Learned estimates of DFT results for real and hypothetical materials.

Within ML-r²SCAN+rVV10, HfO2-MgO-Al2O3-Ta2O5 glass (molar ratio 72.4:19.5:4.3:3.8) (remark: a learned potential made the glass) is found to have a mass per unit volume of 8.25 g/cm^3.